a-SiO2/(Yb,Ba)Ox/a-HfO2 (Yb:Ba = 75:25 in the interlayer) / ML-r2SCAN meta-GGA (remark: a learned potential made the glass; this method failed a lab check; the HfO2 is largely crystalline) / Vt shift -0.629 V
a-SiO2/(Mg,W)Ox/a-HfO2 (Mg:W = 75:25 in the interlayer) / ML-r2SCAN meta-GGA (remark: a learned potential made the glass; this method failed a lab check; the HfO2 is largely crystalline) / Vt shift -0.258 V
a-SiO2/(Cs,Sr)Ox/a-HfO2 (Cs:Sr = 75:25 in the interlayer) / ML-r2SCAN meta-GGA (remark: a learned potential made the glass; this method failed a lab check; the HfO2 is largely crystalline) / Vt shift -2.056 V
a-SiO2/(Tc,Sr)Ox/a-HfO2 (Tc:Sr = 75:25 in the interlayer) / ML-r2SCAN meta-GGA (remark: a learned potential made the glass; this method failed a lab check; the HfO2 is largely crystalline) / Vt shift -0.530 V
amorphous SiO2/HfO2 with an oxide layer of 75% Sn and 25% Sm / ML-r2SCAN meta-GGA (remark: a learned potential made the glass; this method failed a lab check; the HfO2 is largely crystalline) / Vt shift -0.137 V
a-SiO2/(Mo,Zr)Ox/a-HfO2 (Mo:Zr = 75:25 in the interlayer) / ML-r2SCAN meta-GGA (remark: a learned potential made the glass; this method failed a lab check; the HfO2 is largely crystalline) / Vt shift -0.212 V
a-SiO2/(P,Y)Ox/a-HfO2 (P:Y = 50:50 in the interlayer) / ML-r2SCAN meta-GGA (remark: a learned potential made the glass; this method failed a lab check; the HfO2 is largely crystalline) / Vt shift -0.332 V
a-SiO2/(Ra,P)Ox/a-HfO2 (Ra:P = 75:25 in the interlayer) / ML-r2SCAN meta-GGA (remark: a learned potential made the glass; this method failed a lab check; the HfO2 is largely crystalline) / Vt shift -1.097 V